| compound | symmetry | functional | remark | result |
|---|---|---|---|---|
| Ti3Au on c-BN(001) | - | ML-r²SCAN | - | interface energy 2.47 J/m² |
| Pd3B(001)/hafnium disilicide (010) | - | ML-r2SCAN+rVV10 | this method failed a lab check | work of separation 3.69 J/m² |
| amorphous SiO2–HfO2 dielectric stack whose Ca–Zr–O interlayer contains 10.9×10¹⁴ cations per square centimetre (50% Ca and 50% Zr) | - | ML-r²SCAN | a learned potential made the glass; this method failed a lab check; the HfO2 is largely crystalline | threshold shift -0.494 V |
| bilayer of NbCo2Te2 | - | ML-r2SCAN+rVV10 | this method failed a lab check | work of separation 0.379 J/m² |
| LaZrTi4Si4 | #140 | ML-HSE06 | - | estimated band gap 0.00 eV |
| ScMoC2(101) surface | #62 | ML-r²SCAN | - | work function 2.95 eV |
| C6H4AgNO3 | #15 | ML-HSE06 | - | estimated band gap 3.20 eV |
| Ba7Mg3ZrGa6NiO22 | C2/m | ML-r²SCAN | - | static permittivity 17.3 |